Compound & Symmetry & Functional & Largest thickness-shear coupling k² [%] \\
\hline
MoF2 & R3m & ML-r2SCAN+rVV10 and r2SCAN & 5 \\
tetragonal AgBa$_2$AlS$_4$ & I$\bar{4}$2m & ML-DFT (r2SCAN) & 4 \\
tetragonal MgBi$_2$O$_4$ & P4$_1$22 & ML-DFT (r2SCAN) & 0 \\
hexagonal SrAgAs & P$\bar{6}$m2 & ML-r2SCAN+rVV10 and r2SCAN & 0 \\
rhombohedral Rb$_3$CaY$_3$Te$_7$ & R3m & ML-DFT (r2SCAN) & 0 \\
hexagonal silver hexafluorotitanate & P6$_3$mc & ML-DFT (r2SCAN) & 6 \\
WO(SnO4) & P212121 & ML-r2SCAN+U and HSE06 & 1 \\
orthorhombic tristrontium aluminate & Pmc2$_1$ & ML-DFT (r2SCAN) & 1 \\
monoclinic AcWYO$_6$ & P2$_1$ & ML-DFT (r2SCAN) & 2 \\
tetragonal manganese thiogallate & I$\bar{4}$2m & ML-r2SCAN+rVV10 and r2SCAN & 1 \\
orthorhombic CaW$_2$Se$_6$ & Pmn2$_1$ & ML-r2SCAN+U and HSE06 & 3 \\
orthorhombic Rb$_2$Be$_2$Sn$_2$O$_7$ & Pnn2 & ML-DFT (r2SCAN) & 0 \\